Machine-learned estimates follow: all values approximate what the named method would give, and none is a calculation or measurement. Some random noise has been added.

The predicted work of separation (relaxed separated slabs minus the joined interface, per unit area, with the impurity on its preferred side) for the CuZn(110)/ZrN(001) (rock salt type) boundary decorated with B at an areal density of 7.4 nm^-2 (remark: not checked against measurements), using estimated r2SCAN, is 2.95 J/m².
For Hf(0001) bonded to HfO₂(111) (baddeleyite structure) with 8.9e14 atoms/cm² of Cl in between (remark: this method failed a lab check: a work of adhesion's change between two substrates), the work of separation (relaxed, with the impurity staying on whichever surface gives the lower energy) at the estimated r²SCAN+rVV10 level of theory is about 0.5 J/m².
For the W(110)/Ni₂Si(210) (Co2Si type) interface after the addition of H at an areal density of 12.9 nm^-2 (remark: not checked against measurements), we find the estimated r2SCAN work of separation after relaxation to be 1.7 J/m².
For the work of separation after relaxation of Sb(0001) in contact with TiSi₂(111) (C54 structure) across an interface containing 8.9 atoms/nm² of Cr (remark: not checked against measurements), estimated r2SCAN yields about 1.70 J/m².
For the relaxed adhesion energy (work per area to split the interface, minimized over which surface keeps the impurity) of TiAl(101) on IrO₂(100) (rutile type) with O at 5.7 atoms per nm² trapped beneath the film (remark: not checked against measurements), estimated r2SCAN yields about 4.13 J/m².
With the estimated r²SCAN+rVV10 functional, the relaxed interfacial work of separation for Au(001)/CaWO₄(001) (scheelite type) with 2/3 ML of B between film and substrate (remark: this method failed a lab check: a work of adhesion's change between two substrates) works out to 0.82 J/m².
The estimated r2SCAN relaxed separation work for TiO₂(101) (rutile structure) covered first with C at a dose of 2.7e14 cm^-2 and then with Co(0001) (remark: not checked against measurements) is 1.0 J/m².
If you need the relaxed work of separation (impurity left on the energetically preferred surface) for Rh(111) on MgO(110) (rock salt type) with 4.0e14 atoms/cm² of O where the two meet (remark: this method failed a lab check: a work of adhesion's change between two substrates), estimated r²SCAN+rVV10 gives 2.0 J/m².
Checked the estimated r2SCAN work of separation after relaxation for Au(001)/VC(001) (rock salt type) with Cr at an areal density of 10.6 nm^-2 between film and substrate (remark: not checked against measurements) and got 2.94 J/m².
We consider the Al(111)/VB(101) (CrB type) stack with H at a coverage of 0.55 ML between the layers (remark: not checked against measurements), for which the estimated r2SCAN work of separation (relaxed, with the impurity staying on whichever surface gives the lower energy) is 1.1 J/m².
[estimated r²SCAN+rVV10] The relaxed separation work (lower of the values for leaving the impurity on the film or on the substrate) for Na(110) on Ti-terminated Ti₅Si₃(101̄1) (Mn5Si3 type) with 8.2 atoms of C per square nanometre between them (remark: this method has passed no lab check, and failed one on pairs that react) is about 0.9 J/m².
The short answer is that the estimated r2SCAN relaxed adhesion energy (work per area to split the interface, minimized over which surface keeps the impurity) for the Au(111)/SrO-terminated SrTiO₃(001) (cubic perovskite type) stack with 5.5 atoms/nm² of C between the layers (remark: not checked against measurements) is 0.42 J/m².
Result for Pd(001) on TaN-terminated TaN(101̄1) (tungsten carbide structure) with B at 11.1 atoms per nm² where the two meet (remark: not checked against measurements), estimated r2SCAN level, relaxed work of adhesion: about 2.7 J/m².
System: Zn(0001) on V-terminated V₃Si(111) (A15 type) with an amount of H equivalent to 1/2 ML trapped beneath the film (remark: this method has passed no lab check, and failed one on pairs that react); functional: estimated r²SCAN+rVV10; relaxed interfacial work of separation: about 2.1 J/m².
What does estimated r2SCAN give for the separation energy per unit area (after relaxation, impurity kept on the side that minimizes the energy) of the Nb(110)/PtCoO₂(011̄2) (delafossite type) interface with S at a dose of 1.4e15 cm^-2 (remark: not checked against measurements)? about 0.1 J/m².
